| Formula | Symmetry | Case | Functional | Remark | Result |
|---|---|---|---|---|---|
| amorphous SiO2/HfO2 stack with an oxide layer whose cations are 50% scandium and 50% germanium | - | - | ML-DFT-r2SCAN | a learned potential made the glass; this method failed a lab check; the HfO2 is largely crystalline | threshold voltage shift -0.084 V |
| La21.32Sc9.69Si6.98Sr0.78O61.24 glass | - | - | ML-DFT-HSE06 | a learned potential made the glass | estimated band gap Eg including band-tail states 5.20 eV |
| CrSiVO6 | No. 35 | - | ML-r²SCAN+U | - | heat of formation -2.50 eV atom⁻¹ |
| amorphous Si44Sb27Nb18Al11 oxide | - | - | ML-r²SCAN+rVV10 | a learned potential made the glass | energy of formation from the elements -2.53 eV atom⁻¹ |
| La3CrAs5 | No. 193 | (0001)-oriented surface | ML-DFT-r2SCAN | - | γ_surf 0.87 J/m² |
| VGa2Co2B4 | No. 71 | - | ML-DFT-r2SCAN | - | estimated energy band gap 0.00 eV |
| Te2SO6 in bilayer form | - | - | ML-r²SCAN+rVV10 | this method failed a lab check | separation work 0.392 J/m² |
| NaSr2Lu2AsS4 | C2/m | (10-1) surface | ML-DFT-r2SCAN | - | ionization energy 3.98 eV |
| TiNi9As2 | No. 123 | (110)-oriented surface | ML-DFT-r2SCAN | - | workfunction 4.50 eV |
| Rb3CuO3 | No. 14 | (10-1)-oriented surface | ML-r²SCAN+rVV10 | - | ionization energy 2.65 eV |
| Si21.8Ti8.1Y7O47.9N15.1 glass | - | - | ML-DFT-r2SCAN | a learned potential made the glass | form. energy -2.63 eV atom⁻¹ |
| WPt3 | No. 8 | - | ML-DFT-r2SCAN | - | compression modulus 304 GPa |
| B2 PrMg (100) on top of hexagonal GaN (10-10) | - | - | ML-r²SCAN+rVV10 | this method failed a lab check | interface separation energy 2.58 J/m² |
| Si22.9Mg9.1Ti4.4O63.6 glass | - | - | ML-r²SCAN+rVV10 | a learned potential made the glass | density ρ 2.65 g/cc |
| TiAl3 on Si(001), with segregated Mg | - | - | ML-DFT-r2SCAN | - | interface energy 1.09 J/m² |
| BiAs | No. 160 | Bi-site vacancy, in the growth limit that most favours this defect | ML-r²SCAN with HSE06 band edges | further charges may be stable | defect formation energy E^f for a mid-gap Fermi level 1.26 eV |
| Sr8ZrTi7O24 | I4mm | Ti vacancy | ML-r²SCAN with HSE06 band edges | further charges may be stable | (0/-) level relative to the valence band maximum 1.07 eV |
| RbKCdCl4 | No. 107 | Cl-site vacancy | ML-r²SCAN+rVV10 with HSE06 band edges | further charges may be stable | (0/-) level relative to the valence band maximum 3.80 eV |
| TiN(001) on WO3(−101) (monoclinic tungsten trioxide structure) | - | - | ML-r²SCAN+rVV10 with HSE06 band edges | - | n-type Schottky barrier -0.07 eV |
| Cd-doped Cu at 500 K | - | - | ML-DFT-r2SCAN | - | free energy of grain boundary segregation -0.51 eV |
| SiB0.933C0.8N0.6 glass (3.048 g/cc) | - | - | ML-r²SCAN+rVV10 | a learned potential made the glass | energy of formation from the elements -0.15 eV atom⁻¹ |
| NbPt2/AlP (110) interface | - | - | ML-r²SCAN with HSE06 band edges | this method failed a lab check | n-type Schottky barrier 0.82 eV |
| monolayer antimonene on a Cu (111) electrode | - | - | ML-r²SCAN+rVV10 | - | energy per unit area to separate the interface into unrelaxed slabs 1.23 J/m² |
| AlV4O8 | No. 160 | (11-20)-oriented surface | ML-DFT-r2SCAN | - | γ_surf 1.46 J/m² |
| rhombohedral Ge4As2Te7 (0001) on top of orthorhombic SiS2 (010) | - | - | ML-r²SCAN+rVV10 | this method failed a lab check | interface separation energy 0.19 J/m² |
| Ag2GeO3 | No. 19 | Cr dopant on a Ge site | ML-r²SCAN with HSE06 band edges | further charges may be stable | (+/0) level relative to the valence band maximum 0.82 eV |
| K (110)/B-terminated ScB2 (11−21) interface | - | - | ML-r²SCAN+rVV10 | this method failed a lab check | work of interfacial separation per unit area 1.38 J/m² |
| TeF6 | No. 148 | - | ML-r²SCAN+rVV10 | - | estimated energy band gap 5.45 eV |
| MgSnSb2 | I-42d | - | ML-r²SCAN+rVV10 | - | orientation-averaged linear expansion coefficient α(300 K) 4.7 ppm/°C |
| Ti3H3O | No. 227 | - | ML-DFT-r2SCAN | without LO-TO splitting | ω_max(Γ) 1288 cm-1 |
| Mg2ZnSSe2 | No. 36 | - | ML-r²SCAN+rVV10 | - | mh 1.37 m0 |
| SrCa2Ge3N6 | No. 164 | (01-14)-oriented surface | ML-r²SCAN+rVV10 | - | ionization energy 3.81 eV |